Crystal	Space group	Case	Theory	Remark	Result
ZrSiSe(001) grown on RbCaF3(110)	-	-	ML-r2SCAN+rVV10	this method failed a lab check	work of separation 0.37 J/m²
Cu2Ba2As2Te2O13	C2/c	calculated at 300 K	ML-r2SCAN	-	isotopically pure lattice thermal conductivity 1.36 W/(m K)
Fe2LuBC	Cmcm	-	ML-r2SCAN	-	shear modulus 102 GPa
CrCoLa2S6	Pnnm	(0 1 1) face, from the bulk band edges	ML-HSE06	-	ionization potential 5.46 eV
LiPdHfMg	F-43m	-	ML-r2SCAN	-	plasma frequency 4.69 eV
Bi4Yb9Ba3I4Br8	C2/m	-	ML-HSE06	-	predicted band gap 1.30 eV
Pd(111) on ZnTe(100)	-	-	ML-r2SCAN+rVV10 with HSE06 band edges	this method failed a lab check	electron barrier 1.62 eV
In0.1875Al0.125Ga0.6875As/Ge0.96875Sn0.03125 heterojunction, (001) orientation, at the in-plane lattice constant of GaAs	-	-	ML-HSE06 + spin-orbit coupling	this method failed a lab check	hole barrier from the first layer into the second -0.63 eV
GaAs0.25Sb0.75/Al0.9375Ga0.0625Sb heterojunction, (001) orientation, at the in-plane lattice constant of In0.375Al0.625As	-	-	ML-HSE06 + spin-orbit coupling	this method failed a lab check	electron barrier from the first layer into the second 0.02 eV
Ge	P6_3/mmc	dilute solid solution of gold	ML-r2SCAN	-	heat of solution from its element 1.03 eV
V2SnO7	Pa-3	Sn self-interstitial, at the allowed chemical potentials that minimize its formation energy	ML-r2SCAN with HSE06 band edges	further charges may be stable	formation energy with Fermi level in mid gap 0.31 eV
Al8Cr3Te16	P-3m1	-	ML-r2SCAN+rVV10	-	plasma frequency 1.01 eV
Mo2YSbO9	C2/c	C dopant on an O site	ML-DD-RSH-CAM	further charges may be stable	transition level above valence band (0/-1) 3.59 eV
V	Pm-3n	dilute Ti solute	ML-r2SCAN	-	heat of solution from its element 0.45 eV
ZnGa2SiAs4	I-42m	Ta on Zn's site, in the growth that favours it most	ML-r2SCAN with HSE06 band edges	further charges may be stable	formation energy with Fermi level in mid gap 2.74 eV
Ti3SiC2–H-terminated diamond(111) interface	-	-	ML-r2SCAN	-	interface energy -0.32 J/m²
TaZn2N3	Cmc2_1	Cu in an interstitial position	an ML model of the study of a defect (r2SCAN, against HSE06's band edges, with one trapped carrier's self-interaction removed)	further charges may be stable	defect's formation energy in mid-gap, under the growth that favours it 2.60 eV
La4P2S6	P-3m1	Ge dopant on a S site, at the allowed chemical potentials that minimize its formation energy	ML-r2SCAN with HSE06 band edges	further charges may be stable	formation energy with Fermi level in mid gap 2.07 eV
amorphous 73SiO2–18ZnO–9ZrO2 (mol%)	-	-	ML-r2SCAN+rVV10	a learned potential made the glass	Young's modulus 65 GPa
amorphous Ti0.9Al0.1O1.95/Ga2AsP interface	-	-	ML-r2SCAN with hybrid band edges	a learned potential made the glass; this method failed a lab check	electron barrier 0.23 eV
PNTe	Cmce	-	ML-r2SCAN+rVV10	-	shear modulus 17.7 GPa
Tl2Hf2Sm4Sr2O13	P1	-	ML-r2SCAN	-	static dielectric constant 24.5
SnBiLiSe3	C2/m	-	ML-HSE06	-	predicted band gap 0.68 eV
amorphous Ge15P13Se72	-	-	ML-r2SCAN	a learned potential made the glass	static dielectric constant 8.7